Surrogate-model predictions

SrMg₂Bi₂(101̄1) (P3̄m1) on Bi₂Al₄O₉(010) (Pbam); ML-r2SCAN+rVV10; separation work: 0.7 J/m2
NbIr(110) (P4/mmm) on CoSi(100) (P2₁3); ML-r2SCAN+rVV10; separation work: 4.4 J/m2
Os(0001) (P6₃/mmc) on Hf₂Si(101) (I4/mcm); ML-r2SCAN+rVV10; separation work: 4.53 J/m2
Re(0001) (P6₃/mmc) on TaO₂(100) (P4₂/mnm); ML-r2SCAN+rVV10; separation work: 2.74 J/m2
NiSb₂(010) (Pnnm) on GaN(110) (F4̄3m); ML-r2SCAN+rVV10 (remark: this method failed a lab check: work of separation); separation work: 0.89 J/m2
Yb(111) (Fm3̄m) on NiSi₂(111) (Fm3̄m); ML-r2SCAN+rVV10; separation work: 2.91 J/m2
P-6m2 MoP(10-11) on P-62m Pd2Si(10-10); ML-r2SCAN+rVV10; separation work: 3.31 J/m2
TaN(101̄1) (P6̄m2) on Mg(0001) (P6₃/mmc); ML-r2SCAN+rVV10; separation work: 2.58 J/m2